Approximate values from a learned model (not calculations):

When caesium azide (CsN₃) (I4/mcm) is calculated with ML-r²SCAN, the vibrational free energy (100 K) is 79.3 meV/atom.